# Learned estimates of DFT results for known or invented materials (not simulated directly)

* MgGaOSCl (#164): ML-r²SCAN+rVV10 me* 0.35 m_e
* Ag(111) [Fm-3m] on top of Dy2O3(110) [Ia-3]: ML-r²SCAN+rVV10 with HSE06 band edges (remark: this method failed a lab check; 4f levels left out) ΦBn 2.51 eV